Estimates from a network trained on simulations for possibly hypothetical materials:

With ML-r²SCAN shifted to the HSE06 gap, we obtain for MgB₂S₄O₁₆ (space group C2/c) a direct-transition absorption coefficient α(589 nm) of 0.0 per μm.

With ML-r²SCAN and PBEsol+U, we obtain for Cr₄SiS₈ (space group F4̄3m) an ionic contribution to the dielectric constant of 1.87.

With ML-HSE06, we obtain for gadolinium titanium tin oxide (Gd₂TiSnO₇) (space group Imma) a reflectivity below the band gap of 0.125.

With ML-r2SCAN, we obtain for La₁₅Co₄Sn₁₉ intermetallic (space group Immm) a CIE 1976 lightness of 75.0.

Calculations on Rb2K2TeO5 (space group P42/mnm) (at 300 K) with ML-r2SCAN yield a median lifetime of the phonons responsible for heat conduction of 3.62 ps.

Calculations on Ra₂NiPoO₆ (space group P2₁) with ML-r²SCAN shifted to the HSE06 gap yield an absorption threshold for vertical transitions at α = 1 μm⁻¹ of 2.01 eV.

Calculations on Ta₄FeSn intermetallic (space group P4/mcc) with ML-r2SCAN yield a T_MF of 439 K.

Calculations on SrGe₂MoF₇ (space group R3̄m) with ML-r2SCAN yield an elastic stiffness C13 of 24 GPa.

With ML-r2SCAN, we obtain for HfSnCS (space group P6₃mc) a Poisson coefficient of 0.250.

With ML-r²SCAN+rVV10, we obtain for the CoAl(110)–Ta₂C(0001) interface (remark: this method failed a lab check) a contact angle (CA) of 29 degrees.

Calculations on a Cr-for-Cu substitution (CrCu) in yttrium copper sulfide (YCuS₂) (space group Pnma) (in the growth that favours it most) with ML-r²SCAN with HSE06 band edges (remark: further charges may be stable) yield a formation energy (charge 0, Fermi level at VBM) of 1.69 eV.

Calculations on Al4NiPd2 (space group R-3m) with ML-r2SCAN yield a minimum plasma energy ħω_p of 5.42 eV.

Calculations on Al₄Te₇Au₄S (space group Pmn2₁) with ML-r²SCAN+rVV10 yield an E of 37.9 GPa.

Calculations on CsNa2I3 (space group P-4m2) with ML-r²SCAN shifted to the HSE06 gap + SOC yield an Abbe number V_d of 24.5.

Calculations on Sr4Zr6Al5In3 (space group Cmm2) with ML-r2SCAN yield an imaginary dielectric function ε_2 (interband only) at 1 eV of 30.5.

Calculations on interstitial Se (Seᵢ) in strontium bismuth selenide (SrBiSe₃) (space group C2/m) (in the growth that favours it most) with ML-r²SCAN with HSE06 band edges (remark: further charges may be stable) yield a formation energy (charge +2, Fermi level at VBM) of 0.45 eV.

With ML-r²SCAN + SOC, we obtain for barium palladium oxide (BaPdO₃) (space group Cmcm) a spin-splitting energy ΔE (VB) of 0.00 meV.

Calculations on a Ni-for-Li substitution (NiLi) in Li₂HgGeTeS₃ (space group Cm) with ML-r²SCAN, against HSE06's band edges yield a deepest defect transition level, from the nearer of the VBM and CBM of 0.62 eV.

Calculations on BaMgZnPRu (space group P4/nmm) with ML-r2SCAN yield a transverse sound velocity of 2.38 km/s.

Calculations on Pt₂NbMn intermetallic (space group P4/mmm) with ML-r2SCAN yield an imaginary dielectric function ε_2 (interband only) at 1.5 eV of 34.8.

With ML-r2SCAN, we obtain for cobalt terbium selenide (CoTb₂Se₄) (space group Fd3̄m) an energy offset ΔE to the next same-spin valence band of 0.012 eV.

With ML-r2SCAN, we obtain for Rh₂MoIn intermetallic (space group P4/mmm) an average speed of sound of 3.40 km/s.

With ML-r2SCAN, we obtain for Sr₃Mn₂CuAg₉Pd₃ (space group Amm2) a resistivity–mean free path product along the worst axis of 27.9 ×10⁻¹⁶ Ω m².

Calculations on MgIn₂SeS₃ (space group P4₁) with ML-r²SCAN+rVV10 yield a V/N of 22.8 Å^3/atom.